{"compound": "Mg–Y–O glass (29.9 at.% Mg, 16.1 at.% Y and 54 at.% O)", "method": "ML-r2SCAN+rVV10", "remark": "a learned potential made the glass", "formation energy [eV atom⁻¹]": -3.21}
{"compound": "amorphous Ta71Al29 oxide", "method": "ML-r2SCAN+rVV10", "remark": "a learned potential made the glass", "formation energy [eV atom⁻¹]": -3.06}
{"compound": "Si–Ge–Ba–O glass (26.8 at.% Si, 4.5 at.% Ge, 3.1 at.% Ba and 65.6 at.% O)", "method": "ML-r2SCAN+rVV10", "remark": "a learned potential made the glass", "formation energy [eV atom⁻¹]": -2.84}
{"compound": "amorphous Ta78N22 at 2.516 g/cm³", "method": "ML-r2SCAN+rVV10", "remark": "a learned potential made the glass", "formation energy [eV atom⁻¹]": -0.25}
{"compound": "Co₄₆B₂₁Ta₁₆Fe₁₇ metallic glass", "method": "ML-r2SCAN", "remark": "a learned potential made the glass", "formation energy [eV atom⁻¹]": -0.04}
{"compound": "TaWCoN glass (atomic ratio Ta:W:Co:N = 35:34:9:22)", "method": "ML-r2SCAN", "remark": "a learned potential made the glass", "formation energy [eV atom⁻¹]": -0.13}
{"compound": "amorphous La61N39 oxide", "method": "ML-r2SCAN+rVV10", "remark": "a learned potential made the glass", "formation energy [eV atom⁻¹]": -2.89}
{"compound": "BTeSeS glass (atomic ratio B:Te:Se:S = 24:7:43:26)", "method": "ML-r2SCAN+rVV10", "remark": "a learned potential made the glass", "formation energy [eV atom⁻¹]": -0.26}
{"compound": "amorphous In63K21Al16 oxide", "method": "ML-r2SCAN+rVV10", "remark": "a learned potential made the glass", "formation energy [eV atom⁻¹]": -2.06}
{"compound": "amorphous Si19B8As7In66", "method": "ML-r2SCAN+rVV10", "remark": "a learned potential made the glass", "formation energy [eV atom⁻¹]": 0.12}
{"compound": "P–Si–B–O glass (15.1 at.% P, 12.9 at.% Si, 3.5 at.% B and 68.6 at.% O)", "method": "ML-r2SCAN+rVV10", "remark": "a learned potential made the glass", "formation energy [eV atom⁻¹]": -2.56}
{"compound": "AsSbTeSe glass (atomic ratio As:Sb:Te:Se = 13:21:44:22)", "method": "ML-r2SCAN+rVV10", "remark": "a learned potential made the glass", "formation energy [eV atom⁻¹]": 0.00}
{"compound": "amorphous P54Al46 oxynitride with 31% N", "method": "ML-r2SCAN+rVV10", "remark": "a learned potential made the glass", "formation energy [eV atom⁻¹]": -2.20}
{"compound": "Te–Ge–Ti–Al–O glass (25.2 at.% Te, 4.4 at.% Ge, 2.7 at.% Ti, 1.3 at.% Al and 66.4 at.% O)", "method": "ML-r2SCAN+rVV10", "remark": "a learned potential made the glass", "formation energy [eV atom⁻¹]": -1.40}
{"compound": "Mg–Si–Y–O glass (14.9 at.% Mg, 13.3 at.% Si, 12.1 at.% Y and 59.7 at.% O)", "method": "ML-r2SCAN+rVV10", "remark": "a learned potential made the glass", "formation energy [eV atom⁻¹]": -3.29}
{"compound": "amorphous Co62B29Cr9", "method": "ML-r2SCAN", "remark": "a learned potential made the glass", "formation energy [eV atom⁻¹]": 0.02}
{"compound": "GeTeSe glass (atomic ratio Ge:Te:Se = 12:80:8)", "method": "ML-r2SCAN+rVV10", "remark": "a learned potential made the glass", "formation energy [eV atom⁻¹]": 0.08}
{"compound": "BSe₉ glass", "method": "ML-r2SCAN+rVV10", "remark": "a learned potential made the glass", "formation energy [eV atom⁻¹]": -0.02}
{"compound": "SnSbSe glass (atomic ratio Sn:Sb:Se = 14:35:51)", "method": "ML-r2SCAN+rVV10", "remark": "a learned potential made the glass", "formation energy [eV atom⁻¹]": -0.20}
{"compound": "Al–O–N glass (46.4 at.% Al, 21.4 at.% O and 32.1 at.% N)", "method": "ML-r2SCAN+rVV10", "remark": "a learned potential made the glass", "formation energy [eV atom⁻¹]": -2.04}
{"compound": "Hf–Al–Si–O glass (23.3 at.% Hf, 8.3 at.% Al, 3.1 at.% Si and 65.3 at.% O)", "method": "ML-r2SCAN+rVV10", "remark": "a learned potential made the glass", "formation energy [eV atom⁻¹]": -3.55}
{"compound": "non-crystalline CoKB (atomic ratio Co:K:B = 65:7:28)", "method": "ML-r2SCAN", "remark": "a learned potential made the glass", "formation energy [eV atom⁻¹]": 0.07}
{"compound": "amorphous Zn38Al37Sn25 oxide", "method": "ML-r2SCAN+rVV10", "remark": "a learned potential made the glass", "formation energy [eV atom⁻¹]": -2.24}
{"compound": "GaSiSeS glass (atomic ratio Ga:Si:Se:S = 4:13:34:49)", "method": "ML-r2SCAN+rVV10", "remark": "a learned potential made the glass", "formation energy [eV atom⁻¹]": -0.21}
{"compound": "amorphous C44H35Si21 at 1.830 g/cm³", "method": "ML-r2SCAN+rVV10", "remark": "a learned potential made the glass", "formation energy [eV atom⁻¹]": 0.12}
{"compound": "ZrKTe glass (atomic ratio Zr:K:Te = 26:17:57)", "method": "ML-r2SCAN+rVV10", "remark": "a learned potential made the glass", "formation energy [eV atom⁻¹]": -0.74}
{"compound": "B–Hf–O glass (21 at.% B, 15.8 at.% Hf and 63.2 at.% O)", "method": "ML-r2SCAN+rVV10", "remark": "a learned potential made the glass", "formation energy [eV atom⁻¹]": -3.09}
{"compound": "amorphous Sb16Te72Se12", "method": "ML-r2SCAN+rVV10", "remark": "a learned potential made the glass", "formation energy [eV atom⁻¹]": 0.05}
{"compound": "amorphous Si73Y18Sr9 oxide", "method": "ML-r2SCAN+rVV10", "remark": "a learned potential made the glass", "formation energy [eV atom⁻¹]": -3.17}
{"compound": "SiAsTeS glass (atomic ratio Si:As:Te:S = 4:35:48:13)", "method": "ML-r2SCAN+rVV10", "remark": "a learned potential made the glass", "formation energy [eV atom⁻¹]": 0.04}
{"compound": "amorphous Hf9Si66Se25", "method": "ML-r2SCAN+rVV10", "remark": "a learned potential made the glass", "formation energy [eV atom⁻¹]": -0.16}
{"compound": "amorphous Fe52B21Ti19W8", "method": "ML-r2SCAN", "remark": "a learned potential made the glass", "formation energy [eV atom⁻¹]": -0.03}